Estimates, from a fitted model

Columns: ML-estimated cell parameter a [Å]; ML-estimated volume per atom V₀ [Å³/atom]
cubic Hg₂Ag₁₀Sb₄Se₁₃ [#217]: 10.94 25
hexagonal MnHf₃C₂ [#194]: 3.494 14.2
hexagonal Ti₀.₉₄Al₀.₀₆ [#194]: 4.041 17.4
tetragonal CoCa₆ [#140]: 9.63 38
tetragonal Mo₅Si₀.₃B₂.₇ [#140]: 6.32 11.9
As2AgEr0.84Tm0.16 [P4/nmm]: 4.263 20
trigonal SnMgTeO₆ [#150]: 5.033 11.2
tetragonal Al₂SbP [#115]: 5.069 24
rhombohedral MnNiF₆ [#148]: 4.921 11.7
Nd2SbPO8 [I41/a]: 5.699 12.9
cubic NiMnO₂ [#225]: 4.524 9.9
HoGeW [P4/nmm]: 4.146 19.5
rhombohedral Sb₄S₃ [#166]: 4.074 26
tetragonal Mg₃P [#82]: 7.35 21
EuRe [Pm-3m]: 4.241 24
hexagonal ErSbAu [#194]: 4.572 23